Estimates for ideal, clean interfaces

At the estimated r²SCAN+rVV10 level, Pm-3m HfRu(110) on Fm-3m Xe(110) (remark: this method failed a lab check: work of separation) shows a work of separation W_sep of 0.2 J/m².

At the estimated r²SCAN+rVV10 level, I4/mcm Mo5Si3(110) on Fm-3m KI(100) (remark: this method failed a lab check: work of separation) shows a work of separation W_sep of 0.5 J/m².

At the estimated r²SCAN+rVV10 level, the In2O3(11−20) (corundum structure)–TiN(001) interface (remark: this method failed a lab check: a work of adhesion's change between two substrates) shows a work of separation W_sep of 1.9 J/m².

At the estimated r²SCAN+rVV10 level, the tetragonal VNi3(001)/α-ZnAl2S4(100) interface (remark: this method failed a lab check: work of separation) shows a work of separation W_sep of 2.5 J/m².

At the estimated r²SCAN+rVV10 level, the cubic LaH2(111)/trigonal NiTe2(0001) interface shows a work of separation W_sep of 2 J/m².

At the estimated r²SCAN+rVV10 level, the face-centered cubic Au(100)/orthorhombic Au2O3(110) interface (remark: this method failed a lab check: work of separation) shows a work of separation W_sep of 2.4 J/m².

At the estimated r²SCAN+rVV10 level, P6222 NbGe2(10-10) on P6/mmm LaGa2(10-11) shows a work of separation W_sep of 2.2 J/m².

At the estimated r²SCAN+rVV10 level, the hexagonal Zr5Ge3(10-10)/tetragonal Mo2B(001) interface shows a work of separation W_sep of 4.4 J/m².

At the estimated r²SCAN+rVV10 level, the face-centered cubic Rh(110)/cubic PbSe(110) interface (remark: this method failed a lab check: work of separation) shows a work of separation W_sep of 2 J/m².

According to estimated r²SCAN+rVV10, the Sn-ended Zr2SnC(0001) (211 MAX type)–Au(111) interface (remark: this method has passed no lab check, and failed one on pairs that react) has a work of separation W_sep of 2.2 J/m².

At the estimated r²SCAN+rVV10 level, the tetragonal MgF2(100)/β-Mg2Si(111) interface shows a work of separation W_sep of 0.5 J/m².

According to estimated r²SCAN+rVV10, Pm-3m LaPb3(100) on P6/mmm AlB2(10-12) has a work of separation W_sep of 1.9 J/m².

According to estimated r²SCAN+rVV10, Rh(001) on CoSi2(110) (fluorite structure) (remark: this method has passed no lab check, and failed one on pairs that react) has a work of separation W_sep of 4.7 J/m².

At the estimated r²SCAN+rVV10 level, the cubic ScS(100)/orthorhombic BaB2Se6(001) interface (remark: this method failed a lab check: work of separation) shows a work of separation W_sep of 0.5 J/m².

According to estimated r²SCAN+rVV10, Fd-3m LuIr2(111) on P212121 BeO2H2(101) (remark: this method failed a lab check: work of separation) has a work of separation W_sep of 1 J/m².

At the estimated r²SCAN+rVV10 level, R-3m Sb(0001) on P6/mmm SrAg5(0001) shows a work of separation W_sep of 1 J/m².

At the estimated r²SCAN+rVV10 level, the face-centered cubic Ag(100)/cubic YbHg(110) interface shows a work of separation W_sep of 2 J/m².

At the estimated r²SCAN+rVV10 level, the hexagonal LaCu2(10-10)/orthorhombic V2B3(111) interface shows a work of separation W_sep of 3 J/m².

At the estimated r²SCAN+rVV10 level, the orthorhombic BaBr2(001)/orthorhombic ThS2(001) interface shows a work of separation W_sep of 0.6 J/m².

At the estimated r²SCAN+rVV10 level, Aem2 Ta3S2(010) on R-3m Sb(0001) shows a work of separation W_sep of 0.3 J/m².

According to estimated r²SCAN+rVV10, P6/mmm MgB2(0001) on P6/mmm LaZn5(0001) has a work of separation W_sep of 4.2 J/m².

According to estimated r²SCAN+rVV10, the orthorhombic CoGe2(110)/orthorhombic Ba3P4(010) interface (remark: this method failed a lab check: work of separation) has a work of separation W_sep of 1.6 J/m².

At the estimated r²SCAN+rVV10 level, the rhombohedral Sb2Te3(0001)/t-HfO2(100) interface shows a work of separation W_sep of 0.5 J/m².

At the estimated r²SCAN+rVV10 level, the hexagonal YB2(10-11)/cubic YH2(111) interface shows a work of separation W_sep of 1.8 J/m².